Machine-learning estimates, not calculations

| Formula | Symmetry | System | Method | Remark | Result |
|---|---|---|---|---|---|
| alpha-CaF2 | - | Li_i-N_i pair | estimated HSE06 | shallow levels aren't counted | +1/0 thermodynamic level (from VBM) 3.71 eV |
| fluorite CeO2 | - | interstitial Cu beside a Fe atom occupying a Ce site | ML-estimated HSE06 | shallow levels aren't counted | transition level above valence band (-1/-2) 3.26 eV |
| wurtzite GaN | P63mc | Mo on Ga's site next to Ta on Ga's site | ML-estimated HSE06 | shallow levels aren't counted | ε(+4/+3) above the valence band maximum 0.6 eV |
| β-Ga2O3 | C2/m | Nb-on-Ga substitution adjacent to the Lu_Ga substitutional defect | ML-estimated HSE06 | shallow levels aren't counted | E(+1/0) − E_VBM 3.56 eV |
| InGaZnO4 | P2/m | Li occupying one Ga site adjacent to a single Hf atom replacing In, an ordered alloy | ML-predicted HSE06 | shallow levels aren't counted | 0/-1 ionization level above the VBM 0.82 eV |
| monoclinic ZrO2 | - | nearest-neighbor pair of Zr on the O site and La at a Zr site | estimated HSE06 | shallow levels aren't counted | E(+3/+1) − E_VBM 3.25 eV |
| hexagonal La2O3 | - | nearest-neighbour pair of Lu occupying one La site and Cr at an interstitial site | surrogate HSE06 | shallow levels aren't counted | (0/-1) level measured from the valence band maximum 4.75 eV |
| baddeleyite-type HfO2 | - | complex formed by a vanadium interstitial and a Nb-on-Hf substitution | ML-predicted HSE06 | shallow levels aren't counted | (+/2+) defect level above the top of the valence band 3.31 eV |
| silicon | - | Se-on-Si substitution and one Ag atom in place of a host Si atom on neighbouring sites | ML-HSE06 | shallow levels aren't counted | transition level for +1/0 relative to the VBM 0.42 eV |
| α-Al2O3 | R-3c | Sn on Al's site next to interstitial Be | estimated HSE06 | shallow levels aren't counted | transition level above valence band (+3/+1) 4.28 eV |
| HfZrO4 | Pc | Al_Zr substitution next to a missing O atom, an ordered alloy | ML-HSE06 | shallow levels aren't counted | energy of the +1/0 transition above the valence band top 4.22 eV |
| α-quartz SiO2 | - | one Se atom in place of a host O atom as a nearest neighbour of one Nb atom in place of a host Si atom | surrogate HSE06 | shallow levels aren't counted | +1/0 ionization level above the VBM 4.44 eV |
| diamond-cubic Ge | - | single Al atom replacing Ge directly beside a single Zn atom replacing Ge | ML-HSE06 | shallow levels aren't counted | E(-1/-2) − E_VBM 0.28 eV |
| sinoite (Si2N2O) | - | La atom occupying a Si site paired with a P_N substitution | ML-predicted HSE06 | shallow levels aren't counted | thermodynamic +1/0 level above the valence band 1.96 eV |
| β-Si3N4 | - | complex of one Fe atom in place of a host Si atom and Fe on the Si sublattice at nearest-neighbour separation | ML-predicted HSE06 | shallow levels aren't counted | location of ε(0/-1) above the valence band edge 1.14 eV |
| zinc-blende SiC | - | one Re atom in place of a host Si atom and substitutional F on the Si site side by side | estimated HSE06 | shallow levels aren't counted | transition level above valence band (+3/+2) 0.53 eV |